Predictions of a model fitted to DFT.

With ML-r²SCAN+rVV10 with HSE06 band edges, we obtain for a film of Ba2ZrO4(001) [I4/mmm] on BiGaO3(010) [Pcca] a barrier height for holes going from the film to the substrate of 0.01 eV.

Calculations on a (311) slab of Lu2Mn2O7 (lutetium manganese oxide) (Fd-3m) with ML-r²SCAN+U yield an ionization energy of 5.36 eV.

Calculations on the Pd host with La solute at T = 850 K with ML-DFT (r2SCAN) yield a ΔG_seg (bulk → GB) of -0.89 eV.

Calculations on Cu_i in half-Heusler ZrRhSb (in the growth that favours it most) with ML-r²SCAN with HSE06 band edges (remark: further charges may be stable) yield a defect formation energy with EF halfway between the VBM and CBM of 1.65 eV.

With ML-DFT (r2SCAN), we obtain for amorphous La2O3-HfO2-ZrO2 (26.8 mol% HfO2 and 15.7 mol% ZrO2, balance La2O3) (remark: a learned potential made the glass) a static relative permittivity of 25.3.

With ML-DFT (r2SCAN), we obtain for the (001) surface of Tl4TiO3S (P21/m) an ionization energy of 4.90 eV.

Calculations on La2AlZn3PtRh3 (Fddd) with ML-DFT (r2SCAN) yield an estimated Eg of 0.00 eV.

With ML-DFT (r2SCAN), we obtain for the intermetallic V2WOs (331) surface (Fm-3m) a surface energy of 3.63 J/m2.

Calculations on N_i in BH2CNO (Cc) with ML-r²SCAN with HSE06 band edges (remark: further charges may be stable) yield a trap level Et − Ev (-1/0) of 3.02 eV.

Calculations on the interface between Hf(0001) and MgWO4(−111) (wolframite structure) with ML-r²SCAN+rVV10 (remark: this method failed a lab check) yield a work of interfacial separation per unit area of 2.86 J/m2.

With ML-r²SCAN on a learned potential's paths, we obtain for interstitial C (C_i) diffusion in ordered W0.75Mo0.25C (Fmm2) (path: the easiest) a migration energy of 1.03 eV.

With ML-r²SCAN+rVV10, we obtain for a HfN(100) contact to ML PtS2 a work of separation without relaxation of 2.63 J/m2.

With ML-DFT (r2SCAN), we obtain for HfY on amorphous HfO2 (remark: a learned potential made the glass; this method failed a lab check) an effective work function (EWF) of 3.31 eV.

Calculations on a (31-1) slab of Ba3Ru2O9 (barium ruthenium oxide) (C2/c) with ML-DFT (r2SCAN) yield an ionization energy of 5.09 eV.

With ML-DFT (r2SCAN), we obtain for HgBe4S5 (mercury beryllium sulfide) (I-4) (temperature: 300) an isotropic average of the lattice thermal conductivity tensor at room temperature without isotopic disorder (phonon Boltzmann equation, r2SCAN meta-GGA) of 8.1 W m⁻¹ K⁻¹.

Calculations on KMn2TlIn2Br8 (C2/c) with ML-hybrid DFT (HSE06) yield an estimated Eg of 3.70 eV.

With ML-DFT (r2SCAN), we obtain for the intermetallic AgBi9Pt2 (01-18) surface (R-3m) a work function Φ of 4.10 eV.

Calculations on Y2MnSi7As3 (I-4m2) with ML-DFT (r2SCAN) yield a formation energy from the elements of -0.41 eV per atom.

Calculations on KS3 (potassium sulfide) (P-1) with ML-r²SCAN+rVV10 yield an electron band mass of 1.12 m₀.

Calculations on the (0001) surface of Lu10Fe7Ni3Pb6 (P-6m2) with ML-RPBE yield a N adsorption energy (RPBE) of -1.60 eV.

With ML-hybrid DFT (HSE06), we obtain for Mg5TeSe3S (P21/c) an estimated Eg of 2.22 eV.

Calculations on the intermetallic Ti4MnPd4 (31-2) surface (C2/m) with an ML model of the study of adsorption in HSE06 (starting from r²SCAN's structures) yield a DFT-HSE06 adsorption energy of atomic hydrogen of -0.93 eV.

Calculations on AgPaSb2 (silver protactinium antimonide) (R-3m) with ML-hybrid DFT (HSE06) yield an estimated Eg of 0.37 eV.

With ML-r²SCAN+rVV10, we obtain for the interface between Ce(111) and PbF2(110) (fluorite structure) (remark: this method failed a lab check) a work of interfacial separation per unit area of 1.79 J/m2.

With ML-DFT (r2SCAN), we obtain for intermetallic Cu4Pd3 (R-3) a bulk modulus of 171 GPa.

Calculations on Sr2Sn3O8 (C2/m) with ML-hybrid DFT (HSE06) yield an ε∞ of 3.28.

With ML-r²SCAN+rVV10 with HSE06 band edges, we obtain for Fm-3m Co2FeAl(110) on C2/c ZrMo2O8(20-1) (remark: this method failed a lab check) an n-SBH of 0.61 eV.

With ML-r²SCAN with HSE06 band edges, we obtain for LaNi3 on CdSe(000-1) (remark: this method failed a lab check) an n-SBH of -0.35 eV.

Calculations on amorphous Se55Ge28Si17 with ML-r²SCAN+D3 (remark: a learned potential made the glass) yield a form. energy of -0.21 eV per atom.

Calculations on BaZnOS(010) [Cmcm] deposited on Ag3Al(021) [Pmmn] with ML-r²SCAN+rVV10 (remark: this method failed a lab check) yield an interface separation energy of 0.82 J/m2.

Calculations on CuC2S2O6F6 (copper(II) triflate) (R-3) with ML-HSE06+D3 yield an estimated Eg of 4.09 eV.

With ML-r²SCAN+rVV10, we obtain for the interface between Au(111) and MgSiN2(100) (β-NaFeO2 structure) (remark: this method failed a lab check) a work of interfacial separation per unit area of 1.55 J/m2.